Output of a DFT surrogate (not calculations)

Calculations on a dilute Cu solute in W (space group Pm-3n) with ML-r2SCAN yield an E_sol relative to the pure solute element of 1.2 eV.
Calculations on an isolated Sr impurity in zirconium (Zr) (space group P6_3/mmc) with ML-r2SCAN yield an E_sol relative to the pure solute element of 1.9 eV.
With ML-r2SCAN, we obtain for an isolated Te impurity in molybdenum (Mo) (space group Im-3m) an E_sol relative to the pure solute element of 1.6 eV.
Calculations on an isolated As impurity in elemental chromium (Cr) (space group Im-3m) with ML-r2SCAN yield an E_sol relative to the pure solute element of 0.5 eV.